# Estimates from a network trained on simulations for materials that may not exist (not simulated directly)

## ScY₃Zn₈ [P3m1, No. 156]
ML-DFT (r2SCAN) results
bulk modulus B0: 79 GPa

## AgSe₂Tm [P2₁2₁2₁, No. 19], Mg dopant on a Tm site
ML-hybrid DFT (HSE06) results
remark: further charges may be stable; 4f levels left out
E(0/-) - E_VBM: 0.0 eV

## Au₂Ca₂In₅Sr₄ [I4/mmm, No. 139], neutral missing In atom, In-rich
ML-DFT (r2SCAN) results
E_form: 1.3 eV

## CaZrO3/PbGeO3 on YLuO3(001)
an ML model of a dielectric-dependent hybrid+SOC results
remark: this method failed a lab check
conduction band offset Ec(PbGeO₃) − Ec(CaZrO₃): -3.8 eV

## BL Mg₃Pb₂O₅(OH)₄
ML-r2SCAN+rVV10 results
remark: this method failed a lab check
work of separation: 0.54 J m⁻²

## SSnZn [P3, No. 143]
ML-DFT (r2SCAN) results
bulk modulus B0: 48 GPa

## LaScO₃/CaSnO₃ interface (substrate: Ba₀.₅Pb₀.₅TiO₃(001))
an ML model of a dielectric-dependent hybrid+SOC results
remark: this method failed a lab check
valence band offset Ev(LaScO₃) − Ev(CaSnO₃): 0.8 eV

## La2ThH6 [I4/mmm]
ML-DFT (PBEsol) results
intrinsic resistivity at 300 K: 25 μΩ cm

## AgErO₂ [R-3m, No. 166], neutral missing O atom, O-rich
ML-r2SCAN+U results
E_form: 4.9 eV

## amorphous Ba₀.₆Sn₀.₄O₁.₄/4H-SiC insulator-semiconductor interface
ML-r2SCAN with hybrid band edges results
remark: a learned potential made the glass; this method failed a lab check
electron injection barrier: -0.8 eV

## Co₃Ga₂₁Gd₃Sc₄Zr₂ [P-3, No. 147]
ML-DFT (r2SCAN) results
predicted energy band gap: 0.0 eV

## K6PtS4 [P63mc], neutral S vacancy, S-rich
ML-r2SCAN+rVV10 results
E_form: 3.2 eV

## Cu₆Hg₆InS₈Te₈Tl [P-3, No. 147]
ML-r2SCAN+rVV10 results
bulk modulus B0: 48 GPa

## InGaAs (In content 81.25%)/In₀.₁₂₅Al₀.₃₇₅Ga₀.₅As interface (substrate: InP(001))
ML-HSE06+SOC results
remark: this method failed a lab check
conduction band offset Ec(In₀.₁₂₅Al₀.₃₇₅Ga₀.₅As) − Ec(In₀.₈₁₂₅Ga₀.₁₈₇₅As): 0.7 eV

## (112) CaMoO₇W surface [I-42d, No. 122]
ML-DFT (r2SCAN) results
ionization energy: 8.0 eV

## Ba₃MgNbO₉P [P3m1, No. 156]
ML-DFT (r2SCAN) results
me*: 1.6 m0

## BiK₃Sc₂Se₆ [P1, No. 1]
ML-r2SCAN+rVV10 results
heat of formation: -1.5 eV per atom

## Ca3MgCd2Hg2S8 [P-42m]
ML-HSE06+D3 results
electronic part of the relative permittivity (εel): 4.6

## (10-10) Al₃Hf₂N surface [P6₃/mmc, No. 194]
ML-RPBE results
hydrogen adsorption energy calculated with the RPBE functional: -0.7 eV

## InGaP (In content 62.5%)/AlAsP (P content 6.25%) interface (substrate: AlAs(001))
ML-HSE06+SOC results
remark: this method failed a lab check
valence band offset Ev(In₀.₆₂₅Ga₀.₃₇₅P) − Ev(AlAs₀.₉₃₇₅P₀.₀₆₂₅): 0.1 eV

## Sr2Mg3NbGa4Cu4 [P-3m1]
ML-DFT (r2SCAN) results
intrinsic resistivity at 300 K: 35 μΩ cm

## ZrRuSi/Si (111) metal-semiconductor junction
ML-DFT (r2SCAN) results
interface energy: 0.9 J m⁻²

## Zr4Ti2Ni5B3C4 [P4/nmm]
ML-DFT (PBEsol) results
bulk modulus B0: 231 GPa

## Y2Ag4Al3 [Fmmm]
ML-DFT (r2SCAN) results
plasma frequency: 4.0 eV